Estimated by a model fitted to DFT

estimated r²SCAN+rVV10 run on P-6m2 MoP(10-10) on P-3m1 Zr5Te6(11-20) finished: interfacial work of separation = 2 J/m²
estimated r²SCAN+rVV10 run on tetragonal Ca4As2O(001)/ε-GaSe(0001) junction finished: interfacial work of separation = 0.4 J/m²